Estimated by a model fitted to DFT

compound & symmetry & case & theory & remark & result \\
\hline
InGaZnO$_4$ & P2/m & Zr-F pair ($\mathrm{Zr_{In}}$–$\mathrm{F_{i}}$), chemically ordered alloy & estimated HSE06 & shallow levels aren't counted & transition level above valence band (+2/+1) 0.14 eV \\
monoclinic ZrO$_2$ & P2$_1$/c & Ag-La pair (AgZr–LaZr) & ML-predicted HSE06 & shallow levels aren't counted & transition level above valence band (+1/0) 0.4 eV \\
Si & - & C-P pair (CSi–PSi) & estimated HSE06 & shallow levels aren't counted & transition level above valence band (0/-1) 0.89 eV \\
anatase TiO$_2$ & - & Zr-vacancy pair (ZrTi–VTi) & ML-predicted HSE06 & shallow levels aren't counted & transition level above valence band (+1/0) 0.84 eV \\
ZnTe & - & Y-Y pair (YZn–YZn) & estimated HSE06 & shallow levels aren't counted & transition level above valence band (+2/0) 1.79 eV \\
4H-SiC & - & N-Co pair ($\mathrm{N_{Si}}$–$\mathrm{Co_{i}}$) & ML-predicted HSE06 & shallow levels aren't counted & transition level above valence band (0/-1) 2.9 eV \\
2H-WSe$_2$ & - & C-Mo pair (CW–MoW) & surrogate HSE06 & shallow levels aren't counted & transition level above valence band (-1/-2) 1.08 eV \\
beta-Si3N4 & P63/m & Cd on Si's site next to Y on Si's site & ML-HSE06 & shallow levels aren't counted & transition level above valence band (0/-1) 0.95 eV \\
tetragonal SrTiO$_3$ & - & Hf-Mn pair ($\mathrm{Hf_{Ti}}$–$\mathrm{Mn_{i}}$) & ML-HSE06 & shallow levels aren't counted & transition level above valence band (+3/+2) 1.55 eV \\
zinc-blende GaP & F-43m & Cl on P's site next to S on P's site & estimated HSE06 & shallow levels aren't counted & transition level above valence band (+2/+1) 1.09 eV \\
quartz (SiO$_2$) & P3$_2$21 & Ge-Si pair ($\mathrm{Ge_{Si}}$–$\mathrm{Si_{i}}$) & estimated HSE06 & shallow levels aren't counted & transition level above valence band (0/-1) 6.28 eV \\
monoclinic HfO$_2$ & P2$_1$/c & Ag-C pair (AgHf–CHf) & estimated HSE06 & shallow levels aren't counted & transition level above valence band (-2/-3) 2.17 eV \\
HfZrO4 & Pc & F on O's site next to interstitial Na, an ordered alloy & ML-estimated HSE06 & shallow levels aren't counted & transition level above valence band (0/-2) 5.23 eV \\
beta-Ga2O3 & C2/m & Mo on Ga's site next to W on Ga's site & ML-estimated HSE06 & shallow levels aren't counted & transition level above valence band (+1/0) 3.44 eV \\
rhombohedral LaAlO$_3$ & R-3c & In-Ta pair (InAl–TaAl) & estimated HSE06 & shallow levels aren't counted & transition level above valence band (+1/0) 4.83 eV \\
sapphire (Al$_2$O$_3$) & - & Li-N pair (LiAl–NO) & ML-HSE06 & shallow levels aren't counted & transition level above valence band (0/-1) 2.38 eV \\
cubic diamond (C) & - & As-Bi pair (AsC–BiC) & ML-estimated HSE06 & shallow levels aren't counted & transition level above valence band (0/-1) 4.78 eV \\
AlN & - & Ca-Na pair (CaAl–NaAl) & ML-estimated HSE06 & shallow levels aren't counted & transition level above valence band (-2/-3) 2.51 eV \\
zinc-blende BAs & - & Li-vacancy pair (LiB–VAs) & estimated HSE06 & shallow levels aren't counted & transition level above valence band (-1/-2) 1.6 eV \\
cubic Y2O3 & Ia-3 & Zn on Y's site next to interstitial Ni & ML-HSE06 & shallow levels aren't counted & transition level above valence band (+1/0) 2.3 eV \\
GaN & - & C-F pair ($\mathrm{C_{N}}$–$\mathrm{F_{i}}$) & surrogate HSE06 & shallow levels aren't counted & transition level above valence band (-1/-2) 1.88 eV \\
argutite (GeO$_2$) & - & Be-Fe pair (BeGe–FeGe) & estimated HSE06 & shallow levels aren't counted & transition level above valence band (-1/-2) 1.72 eV \\
zinc-blende InP & F-43m & F on P's site next to Si on In's site & ML-predicted HSE06 & shallow levels aren't counted & transition level above valence band (0/-1) 1.32 eV \\
Ge & - & In-Zn pair (InGe–ZnGe) & estimated HSE06 & shallow levels aren't counted & transition level above valence band (-2/-3) 0.61 eV \\
bixbyite In$_2$O$_3$ & Ia-3 & S-Sn pair (SO–SnIn) & ML-estimated HSE06 & shallow levels aren't counted & transition level above valence band (+3/+1) 1.12 eV \\
fluorite CaF$_2$ & - & Zr-F pair ($\mathrm{Zr_{Ca}}$–$\mathrm{F_{i}}$) & ML-estimated HSE06 & shallow levels aren't counted & transition level above valence band (+1/0) 7.09 eV \\
ZrSiO$_4$ & I4$_1$/amd & F-Re pair (FO–ReZr) & ML-HSE06 & shallow levels aren't counted & transition level above valence band (+3/+2) 2.42 eV \\
molybdenite (MoS$_2$) & P6$_3$/mmc & Hf-vacancy pair (HfMo–VMo) & estimated HSE06 & shallow levels aren't counted & transition level above valence band (-2/-3) 1.23 eV \\
MgO & Fm-3m & Sn on Mg's site next to Ti on Mg's site & ML-HSE06 & shallow levels aren't counted & transition level above valence band (+1/0) 4.97 eV \\
h-BN & P6$_3$/mmc & O-Y pair (ON–YB) & surrogate HSE06 & shallow levels aren't counted & transition level above valence band (0/-1) 5.05 eV \\
CdTe & - & N-C pair ($\mathrm{N_{Te}}$–$\mathrm{C_{i}}$) & ML-estimated HSE06 & shallow levels aren't counted & transition level above valence band (+1/-1) 1.06 eV \\